A fitted model's guesses for known or invented materials (not calculations)

ML-RPBE predicts that the (010) surface plane of AuBaBi3 (space group Pmn21, orthorhombic) has an adsorption energy of H by RPBE of 0.35 eV.
ML-r2SCAN meta-GGA gives AuCu6Pd5 (space group Cmmm, orthorhombic) a shear modulus of 51 GPa.
ML-r2SCAN meta-GGA gives LiLuOS (space group R3m, rhombohedral) a shear modulus of 44.6 GPa.
an ML model of a dielectric-dependent hybrid + spin-orbit coupling predicts that the LaAlxY1−xO3 (x = 0.5)/BaxPb1−xSnO3 (x = 0.5) heterojunction (substrate: LaInO3(001)) (remark: this method failed a lab check) has a hole barrier from the first layer into the second of 0.03 eV.